Machine-learning estimates for real and hypothetical materials (not calculations):

Formula, Space group, System, Functional, Remark, Result
Rh2TiSn, I4/mmm, (112) surface, ML-RPBE, -, RPBE adsorption energy of S -1.56 eV
WO5Se, Cc, (131) slab, ML-DFT (r2SCAN), -, ionization potential (IP) 7.95 eV
GeS2, Pbca, S monovacancy, ML-hybrid DFT (HSE06), further charges may be stable, (1+/0) level relative to the valence band maximum 0.63 eV
C2/m TaTe2(20-1)/Cmcm Ca3VN3(001) stack, -, -, ML-r2SCAN+rVV10, this method failed a lab check, work of separation 0.94 J/m^2
In0.625Ga0.375As0.4375P0.5625/MgS0.5Se0.1875Te0.3125 on MgS0.625Te0.375(110), -, -, ML-HSE06+SOC, this method failed a lab check, valence band offset (In0.625Ga0.375As0.4375P0.5625 relative to MgS0.5Se0.1875Te0.3125) 1.01 eV
Th2N2Po, I4/mmm, "neutral N monovacancy, in the nitrogen-rich limit", ML-DFT (r2SCAN), -, energy of formation 4.39 eV
amorphous W64Nb36 oxide, -, -, ML-r2SCAN+rVV10, a learned potential made the glass, mass density (ρ) 4.76 g/cc
Immm V3B4(001)/I41/a BaAu2O4(112) stack, -, -, ML-r2SCAN+rVV10, this method failed a lab check, work of separation 5.47 J/m^2
amorphous Se83Hf17 oxide, -, -, ML-DFT (r2SCAN), a learned potential made the glass, static dielectric constant 10.1
Ti2AlRbO6, C2/c, -, ML-DFT (r2SCAN), -, average electron effective mass 8.9 m0
OsLi2Na2O6, P-3m1, Na on the Os site, ML-DD-RSH-CAM, further charges may be stable, (1+/0) level relative to the valence band maximum 2.22 eV
SnSrSi2O7, C2, -, ML-DFT (r2SCAN), -, r2SCAN high-frequency relative permittivity 3.06
Ir3Rh3Co2, Immm, -, ML-DFT (r2SCAN), -, formation energy from the elements 0.02 eV per atom
AlCa2GeAs, P21/m, Ge on the As site, ML-DD-RSH-CAM, further charges may be stable, (0/1-) level relative to the valence band maximum 0.29 eV
TiLa2In/6H-SiC(000-1) contact, -, -, ML-DFT (r2SCAN), -, interface energy 1.08 J/m^2
Pd3Ac2Se6, I-43m, -, ML-hybrid DFT (HSE06), -, predicted band gap 1.40 eV
interface between Rh3Lu and amorphous SiO2, -, -, ML-DFT (r2SCAN), a learned potential made the glass, unrelaxed work of adhesion 1.55 J/m^2
Ta4Rh7, P3121, -, ML-DFT (r2SCAN), -, shear modulus μ 74 GPa
interface between Ir3Fe and amorphous Al2O3, -, -, ML-DFT (r2SCAN), a learned potential made the glass, unrelaxed work of adhesion 1.55 J/m^2
PdTe2/ZnO(0001) contact, -, -, ML-r2SCAN with HSE06 band edges, this method failed a lab check, Ec − EF at the interface -0.49 eV
glassy Al14.5W9.3B6.2La4.5O65.6, -, -, ML-r2SCAN+rVV10, a learned potential made the glass, elastic modulus (E) 64 GPa
Li2MgSnS4, Pmn21, "neutral S vacancy, S-rich", ML-r2SCAN+rVV10, -, energy of formation 2.18 eV
CdClF, R-3m, -, "ML-r2SCAN+rVV10, averaged at 300 K", -, ⟨mh*⟩ 2.94 m0
La2MoFe2, Cmmm, -, ML-DFT (r2SCAN), -, bulk modulus B0 61 GPa
Sr2LiIO6, C2/m, -, ML-DFT (r2SCAN), -, mean κ_lat at 300 K with no phonon–isotope scattering (r2SCAN phonon BTE) 1.54 W/mK
C8H20Br2BeO6, P-1, -, ML-r2SCAN+rVV10, -, bulk modulus B0 12.3 GPa
glassy SiTe2S2, -, -, an ML model of a learned potential, -, mass density (ρ) 3.47 g/cc
MoBaO4, Cmmm, "(021) slab, from the bulk band edges", ML-hybrid DFT (HSE06), -, ionization potential (IP) 7.19 eV
I41md NbAs(001)/Pm-3m CoAl(110) stack, -, -, ML-r2SCAN+rVV10, this method failed a lab check, work of separation 4.30 J/m^2
WN2, P63/mmc, "(0001) slab, from the bulk band edges", ML-DFT (r2SCAN), -, ionization potential (IP) 7.42 eV
CsGaHP3O10, P1, interstitial At, "an ML model of the study of a defect (r2SCAN, against HSE06's band edges)", further charges may be stable, "defect formation energy for a midgap Fermi level, minimized over the allowed atomic chemical potentials 3.22 eV"
Mo(110)/CeO2(111) stack, -, -, ML-r2SCAN+rVV10 with HSE06 band edges, -, Ec − EF at the interface 0.69 eV